Estimates, from a fitted model

For AsGaSe3, the room-temperature ML-estimated thermal conductivity is 0.00389 W/(cm K). For Nb0.93Hf0.07N, the room-temperature ML-estimated thermal conductivity is 0.188 W/(cm K). For KCaF3, the room-temperature ML-estimated thermal conductivity is 0.0244 W/(cm K). For Na4Sm2SF14, the room-temperature ML-estimated thermal conductivity is 0.0060 W/(cm K). For KSbTe2, the room-temperature ML-estimated thermal conductivity is 0.00290 W/(cm K). For PdW3, the room-temperature ML-estimated thermal conductivity is 0.326 W/(cm K). For Zr0.78Ti0.22RhSb, the room-temperature ML-estimated thermal conductivity is 0.0232 W/(cm K). For Cr0.0335Ir0.6365S2, the room-temperature ML-estimated thermal conductivity is 0.118 W/(cm K). For V5SiSe5, the room-temperature ML-estimated thermal conductivity is 0.0136 W/(cm K). For Ba0.2Sr0.8PbO3, the room-temperature ML-estimated thermal conductivity is 0.0138 W/(cm K). For CaPt2S3, the room-temperature ML-estimated thermal conductivity is 0.0083 W/(cm K).